Estimates, from a fitted model

Columns: ML-estimated band gap [eV]; ML-estimated bulk modulus [GPa]; ML-estimated room-temperature thermal conductivity [W/(m K)]
Li0.75Na0.25AlGeO4 [R-3] | 6.09 73 4.0
SmAs1.4Te0.6 | 0.53 69 1.4
Bi1 Cu2 Rb1 S3 | 1.25 32.5 0.43
Mg1 Te4 Y2 | 1.72 42.4 1.8
Cd1 Na4 Se6 Si2 | 2.67 27.1 0.60
Rb2SnSe1.2S1.8 | 2.49 17.3 0.73
Ce0.84Sm0.16O1.9 | 3.16 192 6.7
Mg0.38Cd0.62Se | 2.61 51 2.9
S7 Sc1 Tl1 V2 [C2] | 1.13 26.9 1.1
Cs1.6Na0.4Co3S4 | 1.22 29.4 1.4
C1 F5 N2 O1 S2 Tb1 | 4.71 16.8 1.0
Fe1 N2 Na2 O7 | 2.68 38.5 2.1
As1 O1 Ru1 | 1.38 187 14
Br9K0.1Rb2.9Sb2 | 2.45 13.4 0.35
Fe2 I2 O5 Sr3 [I4/mmm] | 1.84 66 3.3
P6VSb3O25 | 2.75 46.2 4.0
vacancy-ordered double perovskite potassium hexabromopalladate(IV) | 1.58 16.1 0.77
In2Pr0.9Bi2.1Se7I | 1.19 34.9 0.43
In2HgO4 | 2.37 155 6.7
Ge1 Li2 Mg1 S4 | 3.43 43.9 4.2
Ag1 Au1 Ge1 Mg1 S4 | 2.42 58 0.55
Ca0.85Sr0.15Cu3Ti4O12 | 1.63 212 3.2
CsCl0.75I0.25 | 7.01 16.4 0.76
Ir0.99Rh0.01Sb2 | 0.74 139 10